# Properties predicted by machine learning for real and hypothetical materials (not calculations)

With ML-r2SCAN+rVV10, we obtain for Fm-3m TaC(100) on P21 Te2O5(001) (remark: this method failed a lab check) a separation work of 1.52 J m⁻².

Calculations on a neutral Ag monovacancy (V(Ag)) in BaAgScS3 [Cmcm] (silver-rich environment) with ML-DFT-r2SCAN yield a ΔE_f of 0.69 eV.

With ML-DFT-r2SCAN, we obtain for a CoGa3/AlAs(110) Schottky junction an energy per unit interface area of 1.02 J m⁻².

With ML-DFT-r2SCAN, we obtain for ErIn(VO4)2(100) [I-4m2] (remark: 4f levels left out) an ionisation energy of 7.84 eV.